Surrogate-model predictions

{"compound": "baddeleyite-type HfO2", "system": "complex of a N atom occupying an O site and a N_i interstitial", "method": "estimated HSE06", "remark": "shallow levels aren't counted", "ε(+4/+2) − E_V [eV]": 1.02}
{"compound": "baddeleyite (ZrO2)", "system": "single Mn interstitial paired with a vacant O site at nearest-neighbour distance", "method": "surrogate HSE06", "remark": "shallow levels aren't counted", "transition level for +6/+5 relative to the VBM [eV]": 0.91}